Estimates from a network trained on simulations for possibly hypothetical materials.

## Nb6InGa [R-3]
ML-r2SCAN meta-GGA results
predicted VBM–CBM gap: 0.0 eV